These calculated values have been blurred a little, so none is exact.

In the case of C_O-Sr_Hf in HfO2 (Pca21, No. 29), the lowest energy found relative to the nearest pair (charge -4, 4.07 Å apart) from approximate DFT-r2SCAN is -1.41 eV.
Note that the approximate r2SCAN+rVV10 unrelaxed work of separation for monolayer MoTe2 contacted by Pd(100) is about 2.12 J/m².
For C_O-Mg_Hf in HfZrO4 (Pc, No. 7, alloy with ordered site occupancy), the metastable transition level above valence band (-3/-4) at the approximate DFT-HSE06 level of theory is about 4.20 eV.
We consider Be substituting for Ge or Si at the Si/Si0.75Ge0.25(001) interface (1.66·10¹⁴ at./cm²) (remark: the alloy is an ordered stand-in), for which the approximate DFT-HSE06 segregation energy (from the interior of Si) is about -0.4 eV.
The approximate DFT-HSE06 data give the binding energy (positive if they attract) (between neutral defects) for Al_Zr-Ga_Hf in HfZrO4 (Pc, No. 7, alloy with ordered site occupancy) (remark: the host may rearrange around Al_Zr–Ga_Hf(0)) as 0.70 eV.
The approximate DFT-r2SCAN data give the upper bound on the migration barrier (within the (0 1 0) plane) for interstitial Ta diffusion in ZrO2 (P21/c, No. 14, monoclinic, q = +5) (remark: The lowest form's or the saddle's largest moves, in the smaller cell and then in HSE06, add up to over 0.8 Å, so HSE06's value is less sure) as about 2.32 eV.
The approximate DFT-HSE06 result for the binding energy (positive if they attract) (Na_Mg(-1) + H_i(-1) → Na_Mg–H_i(-2)) of Na_Mg-H_i in rocksalt MgO is -0.3 eV.
When Sb in place of As or P at the interface of In0.5Ga0.5As on InP(001) (1.43×10¹⁴ per cm²) is treated with approximate DFT-HSE06, the energy relative to the main interface site (in place of As, in the first atomic layer of In0.5Ga0.5As) is about -0.1 eV.
In approximate dielectric-dependent hybrid + spin-orbit coupling, the hole barrier from the first layer into the second associated with BaHf0.5Ti0.5O3/La0.5Y0.5ScO3 on BaHf0.5Ti0.5O3(001) is about -0.34 eV.
Based on approximate r2SCAN+rVV10 with HSE06 band edges, the valence offset (film less substrate) for SrSnO3(001) on P(010) is estimated at -3.55 eV.
Within approximate DFT-r2SCAN, the binding energy (positive if they attract) (N_O(-1) + Li_i(+1) → N_O–Li_i(0)) for N_O-Li_i in quartz (SiO2) (P3221, No. 154) comes to 1.5 eV.
The approximate DFT-HSE06 prediction for the energy relative to the main interface site (in place of Ga, in the interior of GaN) of Al- or Ga-site Si at the Al0.25Ga0.75N-on-GaN(0001) interface (2.85·10¹⁴ at./cm²) is about -0.03 eV.
Method: approximate DFT-HSE06; property: top of the highest hop in which the guest moves; structure: Se migration by the vacancy mechanism in SiC (P63mc, 4H, on Si's site, paired with a vacancy of Si, charge +1, unpaired electrons: 1); value: about 6.8 eV.
Method: approximate DFT-HSE06; property: energy relative to the main interface site (in place of Si, in the second atomic layer of Si0.75Ge0.25); structure: Zn in place of Ge or Si at the interface of Si on Si0.75Ge0.25(001) (1.66×10¹⁴ per cm²) (remark: the alloy is an ordered stand-in); value: 0.03 eV.
Next is Fdd2 Sr3P4(110) on I-42d CdSnP2(100), where approximate r2SCAN+rVV10 with HSE06 band edges puts the valence offset (film less substrate) at about 0.3 eV.
Applied to F_O-H_i in zircon-type HfSiO4 (remark: the host may rearrange around F_O–H_i(-2)), approximate DFT-HSE06 gives the transition level below conduction band (0/-2) as about 1.26 eV.
The short answer is that the approximate r2SCAN+rVV10 with HSE06 band edges electron barrier from the lower sheet into the upper for a CF/ZrNI heterobilayer is about 0.04 eV.
